# Approximate values from a learned model for materials that may not exist

We ran ML-r2SCAN on the (100) surface of CdZnBr4 (I41cd) and found that its ionization potential (IP) is 7.0 eV.